Estimates for ideal, clean interfaces

Crystal & Functional & Remark & Work of separation [J/m²] \\
\hline
TbMg (100)/PaAs (100) junction & surrogate r²SCAN+rVV10 & - & 2.3 \\
CuAu (101) coating on V-terminated A15-structured V$_{3}$Si (001) & surrogate r²SCAN+rVV10 & this method has passed no lab check, and failed one on pairs that react & 3.15 \\
BAs (100)/BiPO$_{4}$ (10-10) junction & surrogate r²SCAN+rVV10 & - & 1.42 \\
Cs (110)/AuZn (100) junction & surrogate r²SCAN+rVV10 & - & 1.01 \\